Estimates, from a fitted model

# ML-estimated bandgap [electronvolts]; ML-estimated melting point [K]
Co$_{0.97}$P$_{0.03}$O = 3.00, 1800
Zn$_2$MoWO$_7$ = 2.51, 1500
K2CuBiSe3 = 0.91, 930
GaCl$_{0.25}$I$_{2.75}$O$_9$ = 4.14, 690
In$_{0.62}$Ga$_{1.38}$O$_3$ = 3.96, 2000
MnSi$_{0.99}$Hf$_{0.01}$N$_2$ = 3.52, 2000
ordered Te$_{0.75}$Se$_{0.25}$Be = 2.88, 1800
Cs2Cd3Te3.96O0.04 = 2.41, 1100
Sr$_2$Fe$_2$HN$_3$ = 0.90, 1400
NaLiZnO2 = 3.88, 1300
Na4PbS3 = 2.28, 1100
Li$_2$Tl$_2$Ga$_2$Se$_7$ = 1.83, 860
AgSnN = 0.98, 890
KHgAsS$_{2.95}$O$_{0.05}$ = 2.32, 750
Ni0.94Ru0.06O = 3.13, 2000
Cd$_{0.57}$Hg$_{0.43}$Se = 0.75, 1200
P6$_3$/mmc MnS$_{0.05}$Te$_{0.95}$ = 1.41, 1400
Lu$_2$Fe$_2$WC$_3$N$_{10}$ = 1.96, 1400
La$_2$ZrO$_{0.1}$S$_{4.9}$ = 2.02, 1900
Pr$_2$Cu$_2$TiO$_7$ = 1.54, 1800
NdV$_3$S$_9$ = 0.71, 1300
SrCoN = 0.31, 1600
CS2O4 = 4.18, 370
P6$_3$mc Hg$_3$AsS$_4$Cl$_{0.8}$Br$_{0.2}$ = 2.42, 810
Pbam Pr$_{1.92}$La$_{0.08}$SnS$_5$ = 1.49, 1700
In$_{0.49}$Ga$_{0.51}$Bi$_{0.0318}$As$_{0.9682}$ = 0.63, 1200
InCu$_{0.51}$Ag$_{0.49}$Te$_2$ = 0.91, 1000
AgCuHgGeS$_4$ = 1.42, 1100
NbMn2VO6 = 1.68, 1800
Fm-3m Li$_2$KSb = 1.53, 1000
Li2Tm2.8B1.2O7 = 5.91, 1900
CdSe$_{0.69}$S$_{0.31}$ = 1.88, 1500